Estimates for ideal, clean interfaces

At the ML-r2SCAN+rVV10 level, a hexagonal Ti$_2$GaC(0001)/trigonal Hf$_2$N$_2$S(0001) junction (remark: this method failed a lab check: work of separation) shows a work of separation (WoS) of 3.5 J/m².